Source of all values: a machine-learned model estimating the named method's output, not calculations or measurements. Some random noise has been added.

According to ML-estimated DFT-HSE06, the pairing energy (energy released on pairing) for neutral defects for interstitial Li next to interstitial vanadium in ZrSiO4 (I41/amd) equals 0.4 eV.
The ML-estimated DFT-HSE06 result for the complex binding energy for neutral pair from neutral constituents (energy released on pairing) of a defect pair of tellurium incorporated on the oxygen sublattice and arsenic incorporated on the oxygen sublattice (Te_O–As_O) in disilicon dinitride oxide (Cmc2_1, No. 36) is about -0.2 eV.
Estimated complex binding energy (sum of the two neutral formation energies minus that of the neutral pair) for a vacancy left by a missing Se atom paired with the Cu-on-W substitution at nearest-neighbour distance in ML WSe2 (ML-estimated DFT-HSE06): 1.7 eV.
The ML-estimated DFT-HSE06 data give the binding energy (positive if they attract) (between neutral defects) for F on Te's site next to interstitial H in zinc-blende CdTe (F-43m) as 1.50 eV.
Within ML-estimated DFT-HSE06, the pairing energy (energy released on pairing) for neutral defects for an aluminum–chlorine defect pair (Al_i–Cl_i) in hexagonal La2O3 comes to 4.3 eV.
System: a Ge–Au defect pair (Ge_Zn–Au_Zn) in zinc-blende ZnS; functional: ML-estimated DFT-HSE06; binding energy (positive if they attract) (between neutral defects): 3.6 eV.
Next is Fe on Zn's site next to Sb on Te's site in ZnTe (F-43m), where ML-estimated DFT-HSE06 puts the binding energy (positive if they attract) (between neutral defects) at 2.33 eV.
In the case of As at a site normally held by Se and Li substituting for W on neighbouring sites in ML WSe2 (remark: all defects neutral), the pairwise binding energy from ML-estimated DFT-HSE06 is 0.96 eV.
At the ML-estimated DFT-HSE06 level, the binding energy Eb (energy released on pairing) for neutral defects for a Si_O-F_O pair in fluorite cerium(IV) oxide is 1.4 eV.
Density functional theory with ML-estimated DFT-HSE06 puts the binding energy (positive if they attract) (between neutral defects) for the complex formed by a N vacancy and Ge on the B site in hexagonal boron nitride at 4.8 eV.
With the ML-estimated DFT-HSE06 functional, the binding energy of the complex (neutral defects, positive means attraction) for a gallium vacancy paired with a nitrogen self-interstitial in wurtzite GaN (P6₃mc) works out to about 3.7 eV.
For a Li substitutional on Si next to a F substitutional on C in zinc-blende carborundum, ML-estimated DFT-HSE06 gives the complex binding energy for neutral defects (isolated defects minus complex) as 4.9 eV.
Within the ML-estimated DFT-HSE06 approximation, the neutral complex binding energy for ML MoS2 containing the P_S substitutional defect and the C adatom as nearest neighbours takes the value 0.60 eV.
With ML-estimated DFT-HSE06, the E$_{b}$ (neutral pair from neutral constituents, energy released on pairing) for the complex formed by a vanadium interstitial and a boron-for-zirconium substitution in monoclinic O$_{2}$Zr (No. 14) is 5.9 eV.
Evaluating the binding energy of the complex (neutral defects, > 0 is attractive) for tantalum incorporated on the indium sublattice complexed with phosphorus incorporated on the oxygen sublattice in cubic indium oxide with ML-estimated DFT-HSE06 gives about 0.6 eV.
